Machine-learning estimates, not calculations

HfSiO4, P_O–V_O complex with charge -1, zircon-type by ML-predicted r2SCAN → kinetic barrier to long-range diffusion 3.92 eV
silicon, Ni_i defect and the O interstitial on neighbouring sites by estimated HSE06 → binding energy of the pair in charge state 0 0.36 eV
rock-salt MgO, extra F atom between lattice sites as a nearest neighbour of a single Nb atom replacing Mg by ML-estimated HSE06 (remark: shallow levels aren't counted) → ε(+1/0) − E_V 4.17 eV
rutile SnO2, Na on Sn's site next to Te on O's site by ML-estimated HSE06 (remark: shallow levels aren't counted) → transition level above valence band (-1/-3) 2.66 eV
theta-Al2O3, 1NN complex of a single O vacancy with the Na_i defect by ML-estimated HSE06 → binding energy (positive if they attract) (Fermi level at the valence band's top) -0.77 eV
ferroelectric orthorhombic HfO2, titanium in place of one hafnium atom beside tantalum replacing a hafnium atom by estimated HSE06 → binding energy (positive if they attract) (between neutral defects) 1.26 eV
wurtzite ZnO, nearest-neighbour pair of Ge substituting for Zn and P at a site normally held by Zn by surrogate HSE06 → energy lowering upon pairing, Ge_Zn(+1) + P_Zn(+1) → Ge_Zn–P_Zn(+2) -0.17 eV
4H-SiC, Sc on Si's site next to interstitial Be by estimated HSE06 (remark: shallow levels aren't counted) → transition level below conduction band (+1/-1) 0.44 eV
HfZrO4 [Pc], 1NN complex of the Li-on-Hf substitution with the Ta_Hf substitutional defect, an ordered alloy by surrogate HSE06 → energy lowering upon pairing, Li_Hf(-3) + Ta_Hf(0) → Li_Hf–Ta_Hf(-3) 0.14 eV
hexagonal La2O3 [P-3m1], C on La's site next to Mn on La's site by ML-HSE06 → binding energy when E_F lies at the conduction band's bottom -0.76 eV
zinc-blende GaAs, single Sn atom replacing Ga and one Ge atom in place of a host Ga atom on neighbouring sites by ML-estimated HSE06 → binding energy, neutral complex from neutral partners -0.28 eV
monoclinic ZrO2 [P21/c], Ba_Zr-Se_O pair by ML-predicted HSE06 → binding energy (positive if they attract) (Fermi level at the conduction band's bottom) 0.54 eV
bulk hexagonal BN, In on B's site next to Ta on B's site by ML-estimated HSE06 (remark: shallow levels aren't counted) → transition level above valence band (0/-1) 4.65 eV
zincblende cadmium telluride [F-43m], defect pair of Cl in an interstitial position and vanadium in an interstitial position by ML-HSE → association energy (Cl_i (q = -1) + vanadium_i (q = +2) -> (Cl_i-vanadium_i) (q = +1), positive = bound) 0.86 eV
zinc-blende InP, Cd atom occupying an In site next to an extra, interstitial Fe atom by ML-estimated HSE06 → Fermi-level-dependent binding energy at the conduction band's bottom 0.15 eV
wurtzite GaN, Si on Ga's site next to Y on Ga's site by surrogate HSE06 → binding energy (positive if they attract) (Si_Ga(+1) + Y_Ga(0) → Si_Ga–Y_Ga(+1)) 0.14 eV
SiO2 [P3221], Cr migration by the interstitial mechanism, α-quartz, charge +1 by ML-predicted r2SCAN → migration enthalpy 0.17 eV
zinc-blende GaSb [F-43m], Na in place of one Ga atom paired with an O_i interstitial by surrogate HSE06 → pair binding energy (Na_Ga(0) + O_i(0) → Na_Ga–O_i(0)) 0.58 eV
cubic Y2O3, Nb on Y's site next to Zn on Y's site by ML-HSE06 (remark: shallow levels aren't counted) → transition level above valence band (-1/-3) 5.26 eV
fluorite CaF2, N atom occupying a F site next to Y at a Ca site by ML-estimated HSE06 → binding energy (positive if they attract) (N_F(+1) + Y_Ca(+1) → N_F–Y_Ca(+2)) -0.43 eV
β-Ga2O3, single Zn atom replacing Ga next to the Sr_Ga substitutional defect by ML-predicted HSE06 → defect-pair binding energy for Sr_Ga(-1) + Zn_Ga(-1) → Sr_Ga–Zn_Ga(-2) -0.36 eV
wurtzite AlN [P63mc], nearest-neighbor pair of a V_N vacancy and arsenic on the nitrogen site by ML-predicted HSE06 → stabilization energy of the pair in As_N(0) + v_N(-2) → As_N–v_N(-2) 1.26 eV
tetragonal SrTiO3, P_Sr-C_i complex by surrogate HSE06 (remark: shallow levels aren't counted) → (+5/+3) level measured from the valence band maximum 1.9 eV
β-Si3N4, complex of substitutional C on the Si sublattice and Ga in place of one Si atom by estimated HSE06 → Fermi-level-dependent binding energy at the conduction band's bottom -1.39 eV
α-quartz GeO2, one Mg atom in place of a host Ge atom in the first coordination shell of interstitial N by surrogate HSE06 (remark: shallow levels aren't counted) → transition level above valence band (-1/-2) 4.86 eV
2H-WSe2 [P63/mmc], one H atom in an interstitial position directly beside Sc on the W sublattice by surrogate HSE06 → neutral binding energy 1.82 eV
bulk 2H-MoS2, Sc on Mo's site next to Se on S's site by estimated HSE06 → binding energy at E_F = mid-gap -0.02 eV
diamond-cubic Ge [Fd-3m], S on Ge's site next to interstitial Cr by ML-HSE06 → complex binding energy with E_F at the valence band's top 0.54 eV
fluorite-type NiSi2, Sn_Si + V_Si complex by ML-estimated r2SCAN → migration barrier 1.9 eV
SiGe, ordered as zinc blende (the real alloy is random), K_i-N_i pair by ML-estimated HSE06 → pair binding energy (K_i(+1) + N_i(0) → K_i–N_i(+1)) 0.44 eV
GaP [F-43m], N migration by the interstitial mechanism, zinc-blende, charge +1 by ML-predicted HSE06 → migration barrier 1.59 eV
AlAs [F-43m], Sn interstitial carrying total charge 0, zinc-blende by surrogate HSE06 → long-range migration barrier 1.04 eV